# Output of a DFT surrogate for known or invented materials

crystal	symmetry	theory	result
Sc3La2SrO9	P-3m1	ML-r²SCAN+U	interband imaginary permittivity ε″ at 0.5 eV 5.7
Zr2Pd4Cu3	C2/m	ML-r2SCAN	first (lowest) plasmon energy 11.2 eV
Ti3Ni2Ca4	C2/m	ML-r2SCAN	interband imaginary permittivity ε″ at 3 eV 9.0
WMnZnO6	P42nm	ML-r²SCAN+U	predicted change in the smallest direct energy gap per unit volumetric strain -4.52 eV